Machine-learning estimates, not calculations

compound, symmetry, case, method, remark, result
monoclinic ZrO2, P21/c, nearest-neighbor pair of iron in place of one zirconium atom and chlorine on the oxygen site, ML-estimated HSE06, shallow levels aren't counted, location of ε(+2/+1) above the valence band edge 0.69 eV
tetragonal SrTiO3, I4/mcm, nearest-neighbor pair of a Hf_Ti substitution and a Cl_O substitution, ML-estimated HSE06, -, equilibrium binding energy at mid-gap -0.3 eV
cubic ZnS, -, complex of substitutional Ge on the Zn site and Ta on the Zn sublattice at nearest-neighbour separation, ML-predicted HSE06, shallow levels aren't counted, thermodynamic charge transition level (+3/+1) from the valence band 1.26 eV
bixbyite In2O3, -, complex of substitutional C on the In sublattice and a Re atom occupying an In site, ML-HSE06, -, binding energy (positive if they attract) (C_In(+1) + Re_In(+1) + e⁻ → C_In–Re_In(+1)) 0.85 eV
zinc-blende AlAs, -, fluorine substituting for arsenic paired with strontium replacing an aluminum atom, ML-HSE06, -, binding energy (positive if they attract) (between neutral defects) 2.48 eV
GeO2, -, "interstitial Mn in the +1 charge state, rutile", ML-predicted r2SCAN, -, migration energy 0.88 eV
HfSiO4, I41/amd, "interstitially diffusing As [+5], zircon-type", ML-predicted r2SCAN, -, migration barrier 1.49 eV
hexagonal La2O3, P-3m1, complex of a Cu_La substitution and an Y atom occupying a La site, ML-predicted HSE06, -, neutral complex dissociation energy 0.28 eV
4H-SiC, P63mc, K on C's site next to Sc on Si's site, ML-estimated HSE06, shallow levels aren't counted, transition level above valence band (+2/+1) 1.05 eV
AlN, P63mc, "Sb interstitial in charge state +3, wurtzite", ML-predicted r2SCAN, -, long-range migration barrier 2.03 eV
baddeleyite-type HfO2, -, nearest-neighbour pair of the Ti_Hf substitutional defect and a single B atom replacing Hf, ML-estimated HSE06, -, "complex binding energy, B_Hf(0) + Ti_Hf(0) → B_Hf–Ti_Hf(0) 0.32 eV"
alpha-GaN, -, nearest-neighbour configuration of a vacancy left by a missing Ga atom and one Cl atom in an interstitial position, ML-predicted HSE06, -, charge-conserving binding energy for v_Ga(-3) + Cl_i(+1) → v_Ga–Cl_i(-2) 4.17 eV
"crystalline InGaZnO4, with Ga and Zn ordered in rows", -, nearest-neighbor pair of Zr replacing a Zn atom and Cd in place of one In atom, estimated HSE06, -, equilibrium binding energy at the valence band's top 0.06 eV
zinc-blende InP, -, Mo_In-Zn_In pair, ML-estimated HSE06, -, binding energy for Mo_In(+2) + Zn_In(-1) → Mo_In–Zn_In(+1) 0.56 eV
litharge-type SnO, -, La_Sn-Mg_Sn complex, ML-predicted HSE06, shallow levels aren't counted, distance of the +1/-1 level below the conduction band 0.39 eV
2H-WSe2, -, Ga on W's site next to Ta on W's site, surrogate HSE06, shallow levels aren't counted, transition level above valence band (-1/-2) 0.72 eV
sinoite (Si2N2O), -, substitutional Zr on the Si site paired with a single Na interstitial at nearest-neighbour distance, ML-predicted HSE06, -, binding energy (positive if they attract) (Zr_Si(0) + Na_i(+1) → Zr_Si–Na_i(+1)) 0.36 eV
Ge, -, "0 state of Pd_Ge bound to a nearest-neighbour Ge vacancy, diamond-cubic", estimated HSE06, -, diffusion barrier 0.89 eV
c-Si, -, vacancy of Si next to interstitial C, surrogate HSE06, -, complex binding energy for total charge 0 3.23 eV
bixbyite Y2O3, -, C_O-In_Y complex, ML-HSE06, -, energy gain upon C_O(-1) + In_Y(0) → C_O–In_Y(-1) 0.84 eV
zinc-blende GaAs, -, Ti_Ga substitutional defect and Be substituting for Ga on neighbouring sites, ML-predicted HSE06, shallow levels aren't counted, ε(0/-1) measured down from the conduction band edge 0.41 eV
zinc-blende CdTe, -, C_Te-N_Te pair, surrogate HSE06, shallow levels aren't counted, depth of the +1/-1 level below the CBM 1.1 eV
beta-Si3N4, -, Ag occupying one Si site and Mg occupying one Si site on neighbouring sites, estimated HSE06, shallow levels aren't counted, E(-4/-5) − E_VBM 3.85 eV
cubic diamond (C), -, 1NN complex of a single Be interstitial with Sn occupying one C site, ML-predicted HSE06, -, charge-conserving binding energy for Sn_C(0) + Be_i(0) → Sn_C–Be_i(0) 0.38 eV